Lu₃Si₅ deposited on Ga₂AsSb(110) | ML-r2SCAN | interface energy: 0.15 J/m²
CoPaTi₂O₈ (C2/m) | ML-r2SCAN+rVV10 | static permittivity: 52.5
ThCu₂Sr (Fm-3m) | ML-r2SCAN | plasma energy in r2SCAN: 4.43 eV
HgCa₇Te₈ (F-43m), calcium vacancy hopping, ion charge: 2, path: the easiest | ML-HSE06 on a learned potential's paths | migration barrier: 0.63 eV